Task: estimate the ML-DFT-r2SCAN result for the Mn–Si exchange defect in Ce3Mn4Si4 in Immm (charge: 0).
Answer: energy to exchange two nearby atoms 1.61 eV